| Compound | Space group | Case | Functional | Remark | Result |
|---|---|---|---|---|---|
| amorphous Se0.47Ge0.28As0.25 | - | - | ML-r²SCAN+D3 | a learned potential made the glass | formation energy per atom -0.07 eV per atom |
| monolayer GeS on In(001) | - | - | ML-r²SCAN+rVV10 with HSE06 band edges | this method failed a lab check | n-SBH 0.85 eV |
| monoclinic Ba3 Mo2 O12 Sr3 | P2_1/c | - | ML-r2SCAN | - | CBM effective mass 1.52 m0 |
| rhombohedral Hg3 Li3 Sn1 | R3m | - | ML-r2SCAN | - | electrical resistivity at 300 K 33.3 μΩ cm |
| orthorhombic Ni2 O4 Pt1 | Pbam | - | ML-HSE06 | - | electronic dielectric constant 5.79 |
| Ba4RhO6 | I4/mmm | (103) surface | ML-r2SCAN | - | surface energy γ 0.82 J/m² |
| orthorhombic Ba1 Mg1 O10 V4 | Amm2 | - | ML-r²SCAN+U | without LO-TO splitting | maximum zone-center phonon frequency (no LO-TO splitting) 1027 cm^-1 |
| orthorhombic Cu1 Ge2 P3 | Imm2 | - | ML-r2SCAN | - | Drude plasma frequency 0.80 eV |